Note: every value here is a machine-learned estimate of the named method's result; none was calculated or measured. Some random noise has been added.

The short answer is that the surrogate DFT-HSE06 E_bind for neutral pair from neutral constituents (positive = bound) for the O_Te-C_Zn associate in ZnTe (zinc telluride) is 0.4 eV.
We report the surrogate DFT-HSE06 pairing energy (energy cost of separating the pair) for neutral defects for a complex of Ti at the Y position and a Cu interstitial in cubic yttrium sesquioxide as 0.7 eV.
Within the surrogate DFT-HSE06 approximation, the binding energy E_b for neutral defects (positive = bound) for gallium-site magnesium neighboring gallium-site yttrium in beta-gallium oxide (C2/m, no. 12) takes the value 0.54 eV.
For the binding energy (positive if they attract) (between neutral defects) for C on B's site next to interstitial Cu in cubic BAs (F-43m), the surrogate DFT-HSE06 value is 0.3 eV.
Applied to the complex formed by a Ru interstitial and a Sc interstitial in zincblende zinc selenide, surrogate DFT-HSE06 gives the binding energy (positive if they attract) (between neutral defects) as 2.0 eV.
With exchange and correlation described by surrogate DFT-HSE06, the pair stabilization energy (energy saved by combining two neutral defects into a neutral complex) for the Mo vacancy and one Ti atom in place of a host Te atom on neighbouring sites in monolayer MoTe2 is 3.1 eV.
Surrogate DFT-HSE06 binding energy Eb (neutral pair from neutral constituents, energy released on pairing) for the Ga_Zn-Cl_i associate in B4 zinc monoxide: 2.3 eV.
